Calculated results with some random noise added

compound	symmetry	system	theory	remark	result
In1 P1	-	complex formed by a Si atom occupying an In lattice site and a Sn atom occupying an In lattice site	approximate HSE06 hybrid DFT	at or just beyond a band edge in HSE06	(2+/1+) double donor level below the conduction band -0.52 eV
alpha-quartz SiO2	-	complex formed by a F atom occupying an O lattice site and a Sn atom occupying a Si lattice site	approximate HSE06 hybrid DFT	the host may rearrange around F_O(0)	E_b for neutral pair from neutral constituents (energy cost of separating the pair) 2.56 eV
monoclinic HfO2	P21/c	complex formed by a N atom occupying an O lattice site and a Sr atom occupying a Hf lattice site	approximate HSE06 hybrid DFT	-	(1-/3-) transition level above the valence band 3.11 eV
sinoite (Si2N2O)	-	complex formed by a F atom occupying an O lattice site and interstitial H	approximate HSE06 hybrid DFT	-	E_b for n-type limit, E_F = E_c (energy cost of separating the pair) 0.31 eV
O1 Zn1	-	complex formed by a Cu atom occupying a Zn lattice site and a vacant Zn site	approximate HSE06 hybrid DFT	-	E_b for Cu_Zn (q = 0) + Va_Zn (q = -2) -> (Cu_Zn-Va_Zn) (q = -2) (energy cost of separating the pair) 0.43 eV
cubic Sc2O3	Ia-3	complex formed by a N atom occupying an O lattice site and a Zr atom occupying a Sc lattice site	approximate HSE06 hybrid DFT	-	(2+/1+) double donor level above the valence band 1.28 eV
4H-SiC	P63mc	Sc on Si's site next to interstitial F	approximate HSE06 hybrid DFT	-	(1+/0) donor level above the valence band 0.54 eV
ordered ferroelectric Hf0.5Zr0.5O2	-	Cu_i diffusion, singly positive	approximate r2SCAN meta-GGA	-	[1 0 0] migration barrier 0.86 eV